Approximate values from a learned model for real and hypothetical materials (not first-principles results)

Crystal  Method  Remark  Electron barrier from the first layer into the second [eV]
AlP0.875Sb0.125/In0.5Al0.1875Ga0.3125As on Al0.75Ga0.25P(001)  ML-HSE06+SOC  this method failed a lab check  0.1
In₀.₅Ga₀.₅As₀.₀₆₂₅Sb₀.₉₃₇₅/MgTe heterostructure on InAs(001)  ML-HSE06+SOC  this method failed a lab check  1.0
In₀.₀₆₂₅Al₀.₉₃₇₅Sb/Hg₀.₄₃₇₅Mg₀.₅₆₂₅Se₀.₈₁₂₅Te₀.₁₈₇₅ heterostructure on GaSb(001)  ML-HSE06+SOC  this method failed a lab check  -1.1
In₀.₅Ga₀.₅P₀.₁₂₅Sb₀.₈₇₅/MgS₀.₆₂₅Te₀.₃₇₅ heterostructure on GaSb(001)  ML-HSE06+SOC  this method failed a lab check  0.8
Si₀.₅Ge₀.₅/Si₀.₈₄₃₇₅Ge₀.₁₅₆₂₅ heterostructure on Ge(001)  ML-HSE06+SOC  this method failed a lab check  -0.3
Ge/In0.4375Al0.3125Ga0.25P on Si0.5Ge0.5(001)  ML-HSE06+SOC  this method failed a lab check  0.1
In₀.₆₈₇₅Al₀.₃₁₂₅As/InP₀.₆₈₇₅Sb₀.₃₁₂₅ heterostructure on In₀.₉₃₇₅Ga₀.₀₆₂₅P(001)  ML-HSE06+SOC  this method failed a lab check  0.0
Si₀.₉₆₈₇₅Ge₀.₀₃₁₂₅/Si heterostructure on Si₀.₆₈₇₅Ge₀.₃₁₂₅(001)  ML-HSE06+SOC  this method failed a lab check  0.0